Surrogate-model predictions

When a trirutile-type magnesium bismuthate (100)/sillenite-type Bi12GeO20(100) stack is calculated with ML-r²SCAN+rVV10, the interface separation energy is 1.24 J/m2.

We ran ML-r²SCAN+rVV10 on an orthorhombic Cu2SnTe3(010)/tetragonal Ti5Te4(110) stack and found that its interface separation energy is 0.48 J/m2.

We ran ML-r²SCAN+rVV10 on a NiAs-type rhodium monotelluride (10-11)/orthorhombic ruthenium diantimonide (010) stack (remark: this method failed a lab check: work of separation) and found that its interface separation energy is 1.58 J/m2.

We ran ML-r²SCAN+rVV10 on Fd-3m YNi2(100) on Pnma ZrPtGe(100) and found that its interface separation energy is 3.42 J/m2.

We ran ML-r²SCAN+rVV10 on a trigonal tantalum hemicarbide (01-11)/hexagonal ruthenium(0001) stack and found that its interface separation energy is 4.75 J/m2.

When Fm-3m ThP(100) on I-42d AgAlS2(101) is calculated with ML-r²SCAN+rVV10 (remark: this method failed a lab check: work of separation), the interface separation energy is 1.14 J/m2.

When Cu(001) on BN(0001) (layered boron nitride structure) is calculated with ML-r²SCAN+rVV10 (remark: this method failed its lab check), the work of interfacial separation per unit area is 0.44 J/m2.

We ran ML-r²SCAN+rVV10 on Li-terminated lithium aluminate (101) covered by tantalum(110) (remark: this method failed a lab check: a work of adhesion's change between two substrates) and found that its work of interfacial separation per unit area is 1.16 J/m2.

When P213 CoSi(100) on Imm2 Cu2GeTe3(010) is calculated with ML-r²SCAN+rVV10, the interface separation energy is 1.32 J/m2.

We ran ML-r²SCAN+rVV10 on a hexagonal YGa2(0001)/cubic ceria(111) stack (remark: this method failed a lab check: work of separation) and found that its interface separation energy is 2.43 J/m2.

When a β-DyH2(110)/hexagonal tungsten carbide (10-11) stack is calculated with ML-r²SCAN+rVV10, the interface separation energy is 2.78 J/m2.

When Pm-3n W(110) on I41/a SrMoO4(101) is calculated with ML-r²SCAN+rVV10 (remark: this method failed a lab check: work of separation), the interface separation energy is 1.17 J/m2.

When a hexagonal beryllium(10-11)/orthorhombic calcium chloride (010) stack is calculated with ML-r²SCAN+rVV10 (remark: this method failed a lab check: work of separation), the interface separation energy is 0.45 J/m2.

We ran ML-r²SCAN+rVV10 on a tetragonal digallium pentatelluride (121)/orthorhombic palladium diselenide (001) stack and found that its interface separation energy is 0.32 J/m2.

We ran ML-r²SCAN+rVV10 on Ca(001) on ZrSi2(001) (C49 structure) (remark: this method has passed no lab check, and failed one on pairs that react) and found that its work of interfacial separation per unit area is 1.62 J/m2.

We ran ML-r²SCAN+rVV10 on a rutile-type ruthenium dioxide (110)/orthorhombic FeAl3Si2(001) stack and found that its interface separation energy is 4.03 J/m2.